Estimated by a model fitted to DFT

- TiTe₂ (0001) grown on ScPO₄ (100): estimated r2SCAN+rVV10 (remark: this method failed a lab check: work of separation) W_sep 0.2 J m⁻²
- FeB (210) grown on Pt₂Si (100): estimated r2SCAN+rVV10 W_sep 2.8 J m⁻²
- Fd-3m Ge(110) on I-42d CuInS2(110): estimated r2SCAN+rVV10 W_sep 1.7 J m⁻²
- PdCoO₂ (0001) grown on V₂C (110): estimated r2SCAN+rVV10 W_sep 5.7 J m⁻²
- P21/c Co2Al9(001) on Fm-3m Ir(100): estimated r2SCAN+rVV10 W_sep 7.1 J m⁻²
- In (001) grown on Ti₂GaC (10-10): estimated r2SCAN+rVV10 W_sep 1.7 J m⁻²
- Ba₃SiO₅ (001) grown on NaRhO₂ (10-14): estimated r2SCAN+rVV10 W_sep 0.7 J m⁻²
- cubic La (111) grown on WN (10-10): estimated r2SCAN+rVV10 W_sep 3.1 J m⁻²
- P63/mmc Tb(10-10) on P4/mmm NbIr(110): estimated r2SCAN+rVV10 W_sep 3.7 J m⁻²
- MgAg (110) grown on LaBi (100): estimated r2SCAN+rVV10 W_sep 1.2 J m⁻²
- HfRu (100) grown on monoclinic HfZrO₄ (001) [ferroelectric hafnia (100)]: estimated r2SCAN+rVV10 (remark: this method failed a lab check: work of separation) W_sep 2.8 J m⁻²
- Ag (111) grown on Ca (110): estimated r2SCAN+rVV10 W_sep 1.7 J m⁻²
- Cmcm BaPd(010) on P-4m2 CdZnTe2(112) [zincblende (110)]: estimated r2SCAN+rVV10 (remark: this method failed a lab check: work of separation) W_sep 0.8 J m⁻²
- Bi₂In₄S₉ (100) grown on SiS₂ (010): estimated r2SCAN+rVV10 W_sep 0.2 J m⁻²
- ScSb (100) grown on Pt₆Si₅ (001): estimated r2SCAN+rVV10 W_sep 2.1 J m⁻²
- β-Co (100) grown on Co₂AlSi₂ (11-20): estimated r2SCAN+rVV10 W_sep 3.9 J m⁻²
- Fm-3m Al(100) on P-6m2 TaN(10-11): estimated r2SCAN+rVV10 W_sep 3.6 J m⁻²
- Os (10-11) grown on SrPd₂ (111): estimated r2SCAN+rVV10 W_sep 3.1 J m⁻²
- Rh (111) grown on Nb₃Sn (110): estimated r2SCAN+rVV10 W_sep 5.4 J m⁻²
- Ta (110) grown on Ti₂Se (110): estimated r2SCAN+rVV10 W_sep 3.6 J m⁻²
- Bi₃Se₄ (0001) grown on NbRh₃ (110): estimated r2SCAN+rVV10 W_sep 2.8 J m⁻²
- TaIr₃ (111) grown on Pd₃B (010): estimated r2SCAN+rVV10 W_sep 4 J m⁻²
- I4/mmm TaNi2(001) on Immm V3B4(001): estimated r2SCAN+rVV10 W_sep 5 J m⁻²
- HfSi (110) grown on ErNiSb (110): estimated r2SCAN+rVV10 (remark: this method failed a lab check: work of separation) W_sep 2.3 J m⁻²
- Fd-3m TiW(110) [bcc (110)] on Fm-3m HfN(100): estimated r2SCAN+rVV10 W_sep 2.9 J m⁻²
- ThN (100) grown on HoRh (100): estimated r2SCAN+rVV10 W_sep 3.1 J m⁻²
- FeAl₃Si₂ (001) grown on Ru (10-10): estimated r2SCAN+rVV10 W_sep 5 J m⁻²
- WC (10-10) grown on TiSi₂ (010) (Fddd): estimated r2SCAN+rVV10 W_sep 3.8 J m⁻²
- Mo₂C (101) grown on SrGd₂O₄ (100): estimated r2SCAN+rVV10 (remark: this method failed a lab check: work of separation) W_sep 1.6 J m⁻²
- FeAs₂ (010) grown on SiGe (110): estimated r2SCAN+rVV10 W_sep 1.4 J m⁻²
- AgYTe₂ (100) grown on BaZnF₄ (010): estimated r2SCAN+rVV10 W_sep 0.2 J m⁻²
- Fm-3m Al(110) on I4/mmm WSi2(001): estimated r2SCAN+rVV10 W_sep 2.5 J m⁻²